Predictions of a model fitted to DFT for materials that may not exist (not simulated directly)

We ran ML-DFT (r2SCAN) on Nb₂IrAl₃ (space group Immm) and found that its absorptive part ε2 of the complex permittivity for 633 nm light is 22.9. We ran ML-DFT (r2SCAN) on AgBe5Al2 (space group Pbam) and found that its absorptive part ε2 of the complex permittivity for 633 nm light is 20.4. When BaNi₂Rh₃ (space group Cmcm) is calculated with ML-DFT (r2SCAN), the absorptive part ε2 of the complex permittivity for 633 nm light is 24.9. We ran ML-DFT (r2SCAN) on ZrIrGa₄ (space group Cmcm) and found that its absorptive part ε2 of the complex permittivity for 633 nm light is 27.1. We ran ML-DFT (r2SCAN) on TaAgGe (space group P63/mmc) and found that its absorptive part ε2 of the complex permittivity for 633 nm light is 19.7. We ran ML-DFT (r2SCAN) on Yb₂GeO₂ (space group I4/mmm) and found that its absorptive part ε2 of the complex permittivity for 633 nm light is 3.4. When LaZnPt₂Si₂ (space group P3̄m1) is calculated with ML-DFT (r2SCAN), the absorptive part ε2 of the complex permittivity for 633 nm light is 11.2. When Ta₄W₂Mo₃ (space group Amm2) is calculated with ML-DFT (r2SCAN), the absorptive part ε2 of the complex permittivity for 633 nm light is 23.2. When Zr₂Sb₂Al (space group Cmmm) is calculated with ML-DFT (r2SCAN), the absorptive part ε2 of the complex permittivity for 633 nm light is 19.6. When La₄CdSbS₂ (space group P2/m) is calculated with ML-r²SCAN+rVV10, the absorptive part ε2 of the complex permittivity for 633 nm light is 7.2. We ran ML-DFT (r2SCAN) on FeTc₅ (space group P3̄1m) and found that its absorptive part ε2 of the complex permittivity for 633 nm light is 42.1. When Pb₆C₂ON₃ (space group C2/m) is calculated with ML-DFT (r2SCAN), the absorptive part ε2 of the complex permittivity for 633 nm light is 6.0. We ran ML-DFT (r2SCAN) on Ba4Si6B2Ru8C3N (space group I4/mmm) and found that its absorptive part ε2 of the complex permittivity for 633 nm light is 13.9. We ran ML-DFT (r2SCAN) on Sc5Ru4Pt4 (space group I4/m) and found that its absorptive part ε2 of the complex permittivity for 633 nm light is 26.5. We ran ML-DFT (r2SCAN) on CoAu2Zn (space group P4/nmm) and found that its absorptive part ε2 of the complex permittivity for 633 nm light is 17.2. We ran ML-DFT (r2SCAN) on Zr₃MoSi₂ (space group Fmm2) and found that its absorptive part ε2 of the complex permittivity for 633 nm light is 22.8. We ran ML-DFT (r2SCAN) on LaMoN (space group P42/mmc) and found that its absorptive part ε2 of the complex permittivity for 633 nm light is 18.4. When MnRhPt₂ (space group Cmmm) is calculated with ML-DFT (r2SCAN), the absorptive part ε2 of the complex permittivity for 633 nm light is 26.6. We ran ML-DFT (r2SCAN) on La3IrIn3Sn2 (space group P-62m) and found that its absorptive part ε2 of the complex permittivity for 633 nm light is 22.5. We ran ML-DFT (r2SCAN) on Hf₃Ni₂Ge₄ (space group C2/m) and found that its absorptive part ε2 of the complex permittivity for 633 nm light is 20.6. We ran ML-DFT (r2SCAN) on Ir3Fe (space group Cmmm) and found that its absorptive part ε2 of the complex permittivity for 633 nm light is 37.2. We ran ML-DFT (r2SCAN) on SrAl₂Pt₅W (space group Cmm2) and found that its absorptive part ε2 of the complex permittivity for 633 nm light is 22.8. We ran ML-DFT (r2SCAN) on HfNi₂Cu (space group Pmmn) and found that its absorptive part ε2 of the complex permittivity for 633 nm light is 23.3. When SrPd₄As₃ (space group P4/mmm) is calculated with ML-DFT (r2SCAN), the absorptive part ε2 of the complex permittivity for 633 nm light is 11.7. When YZr₂Zn₉ (space group R3̄m) is calculated with ML-DFT (r2SCAN), the absorptive part ε2 of the complex permittivity for 633 nm light is 14.9. We ran ML-DFT (r2SCAN) on Ba9Al9Ga7Pd2Au (space group C2/m) and found that its absorptive part ε2 of the complex permittivity for 633 nm light is 18.9. We ran ML-DFT (r2SCAN) on La₂Ru₃Ge₃ (space group C2/m) and found that its absorptive part ε2 of the complex permittivity for 633 nm light is 19.1. We ran ML-DFT (r2SCAN) on InOsAs₄ (space group Immm) and found that its absorptive part ε2 of the complex permittivity for 633 nm light is 14.2. When IrSi (space group Pm3̄m) is calculated with ML-DFT (r2SCAN), the absorptive part ε2 of the complex permittivity for 633 nm light is 10.2. We ran ML-DFT (r2SCAN) on MgGa₂Cu (space group P4/mmm) and found that its absorptive part ε2 of the complex permittivity for 633 nm light is 26.6. We ran ML-DFT (r2SCAN) on Ba₂AlZn₆In (space group Cmce) and found that its absorptive part ε2 of the complex permittivity for 633 nm light is 19.2. When Mg₁₂Zn₅Ag₁₀Rh₆ (space group Pm) is calculated with ML-DFT (r2SCAN), the absorptive part ε2 of the complex permittivity for 633 nm light is 12.6.